Values estimated by a neural network for known or invented materials.

C₂₃H₁₄O₃ (P-1) by ML-r2SCAN + SOC -> CB spin splitting 0.0 meV
SrGd₂MgO₅ (Pmma) by ML-r2SCAN shifted to the HSE06 gap -> index of refraction at 589 nm 1.98
PaCoGa₄ (Pmma) by ML-r²SCAN -> lowest volume plasmon energy E_p 15.2 eV
SrAg₂O₂(1 0 0) (I4₁/amd) by ML-r²SCAN -> predicted band gap at the surface 1.53 eV
YBr₄ (C2/m) by ML-r2SCAN+rVV10 -> ρ 3.77 g/cm3
SrAg₂CeO₄ (I222) by ML-HSE -> predicted minimum direct band gap 2.31 eV
TaCu₂TeSe (Pnma) by ML-r2SCAN+rVV10 -> B/G ratio 2.08
Y₃NiC₂ (Cmmm) by ML-r²SCAN -> transverse sound velocity 3.15 km/s
BaPt₄P₂ (R-3m) by ML-r²SCAN -> largest intraband plasma frequency 5.39 eV
Mn₃RuRh₁₂ (P3) by ML-r²SCAN -> cohesive energy per atom 5.24 eV/atom
SrInNi₂Sb₆ (Pm) by ML-r2SCAN+rVV10 -> imaginary part of the relative permittivity at 633 nm 26.2
Be₂Si₃Ge₄ (Fm-3m), point defect Geᵢ by ML-HSE (remark: further charges may be stable) -> (0/1+) charge transition level below the CBM 0.39 eV
CsBiO3 (R-3) by ML-r²SCAN -> conduction-band Fröhlich electron–phonon coupling constant 2.18
CaGdAl16Pd4 (C2/m) by ML-r²SCAN -> position of the reflectivity dip 539 nm
Ba3Hf2AlSn18 (Cmme) by ML-r²SCAN -> density of electronic states at ε_F 0.380 per eV per atom
BaAl2 (I4/m) by ML-r2SCAN+rVV10 -> interband imaginary permittivity ε″ at 5 eV 4.31